{"compound": "ZnBeSe2", "space_group": "Pm", "system": "at 300 K", "method": "ML-r2SCAN", "upper cut-off frequency enclosing 90% of the integrated spectral thermal conductivity κ(ω) [cm-1]": 120}
{"compound": "GdMoSe4I", "space_group": "P-1", "system": "at 300 K", "method": "ML-r2SCAN", "upper cut-off frequency enclosing 90% of the integrated spectral thermal conductivity κ(ω) [cm-1]": 85}
{"compound": "AlCrGaCuF8", "space_group": "Ima2", "system": "at 300 K", "method": "ML-r2SCAN+U", "upper cut-off frequency enclosing 90% of the integrated spectral thermal conductivity κ(ω) [cm-1]": 273}
{"compound": "CrSiAsO6", "space_group": "P42nm", "system": "at 300 K", "method": "ML-r2SCAN+U", "upper cut-off frequency enclosing 90% of the integrated spectral thermal conductivity κ(ω) [cm-1]": 277}
{"compound": "In3SbTe3", "space_group": "Cm", "system": "at 300 K", "method": "ML-r2SCAN+rVV10", "upper cut-off frequency enclosing 90% of the integrated spectral thermal conductivity κ(ω) [cm-1]": 62.4}
{"compound": "Gd4O7", "space_group": "P-1", "system": "at 300 K", "method": "ML-r2SCAN", "upper cut-off frequency enclosing 90% of the integrated spectral thermal conductivity κ(ω) [cm-1]": 142}
{"compound": "ZnHfBiO6", "space_group": "P-1", "system": "at 300 K", "method": "ML-r2SCAN", "upper cut-off frequency enclosing 90% of the integrated spectral thermal conductivity κ(ω) [cm-1]": 165}
{"compound": "NaLa(SeO4)2", "space_group": "I4_1/a", "system": "at 300 K", "method": "ML-r2SCAN+U", "upper cut-off frequency enclosing 90% of the integrated spectral thermal conductivity κ(ω) [cm-1]": 191}
{"compound": "Co7Ti(BO3)6", "space_group": "R-3", "system": "at 300 K", "method": "ML-r2SCAN", "upper cut-off frequency enclosing 90% of the integrated spectral thermal conductivity κ(ω) [cm-1]": 170}
{"compound": "SrCu2GeS4", "space_group": "Ama2", "system": "at 300 K", "method": "ML-r2SCAN", "upper cut-off frequency enclosing 90% of the integrated spectral thermal conductivity κ(ω) [cm-1]": 70.0}
{"compound": "CsO", "space_group": "P21/c", "system": "at 300 K", "method": "ML-r2SCAN", "upper cut-off frequency enclosing 90% of the integrated spectral thermal conductivity κ(ω) [cm-1]": 110}
{"compound": "Cs3Cr2Cl9", "space_group": "P6_3/mmc", "system": "at 300 K", "method": "ML-r2SCAN+U+rVV10", "upper cut-off frequency enclosing 90% of the integrated spectral thermal conductivity κ(ω) [cm-1]": 68.7}